ArSe2 in P21 by ML-r²SCAN+rVV10 => formation enthalpy -0.03 eV/atom
Cs3Pu2OCl10 in I4/mmm by ML-r²SCAN+rVV10 => hole effective mass m_p* 6.8 mₑ
MgCdZn2Si3As6S in P1 by ML-DFT-r2SCAN => hole effective mass m_p* 0.47 mₑ
(0001) MgZrI6 surface in P-31c by ML-r²SCAN+rVV10 => IP 6.48 eV
Ga0.1875Al0.8125N/In0.1875Al0.5Ga0.3125N, coherently strained to (0001)-oriented AlN by ML-HSE06+SOC (remark: this method failed a lab check) => valence band step from In0.1875Al0.5Ga0.3125N to Al0.8125Ga0.1875N -0.68 eV
SiNbZn4 in Pmmm by ML-DFT-r2SCAN => predicted electronic band gap 0.00 eV
CdBe3Se4 in P-43m, beryllium–cadmium anti-site defect pair, charge: 0 by ML-DFT-r2SCAN => ΔE for site exchange of a nearby atom pair -0.27 eV
(001) Co4NiIr3 surface in C2/m by an ML model of the study of adsorption in HSE06+D4 (starting from r²SCAN+rVV10's structures) => HSE06-D4 E_ad of H -0.71 eV
W2Ir3Ga in P4/mmm, (100) surface by ML-DFT-r2SCAN => electron work function 4.53 eV
Sr2CrO4 in I-43d by ML-r²SCAN+U => formation enthalpy -2.74 eV/atom
RbNaMo2O4 in P2/m by ML-r²SCAN+U => shear modulus 54 GPa
Ti3Sb on InGaP2(001) by ML-r²SCAN with HSE06 band edges (remark: this method failed a lab check) => barrier height Φ_Bn 0.75 eV